Estimated by a model fitted to DFT

ML-estimated HSE06 hybrid DFT gives interstitial vanadium diffusion in zinc-blende indium phosphide (q = +2) a migration barrier of 1.43 eV.
ML-HSE06 hybrid DFT predicts that W migration by the interstitial mechanism in YF3 (Pnma) (orthorhombic, charge +4) has a migration barrier of 2.25 eV.
ML-r2SCAN meta-GGA gives Zr migration by the vacancy mechanism in BAs (F-43m) (zinc-blende, on B's site, paired with a vacancy of B, charge -2) a migration barrier of 3.88 eV.
ML-estimated r2SCAN meta-GGA gives interstitial boron diffusion in cuprite cuprous oxide (q = +1) a migration barrier of 0.8 eV.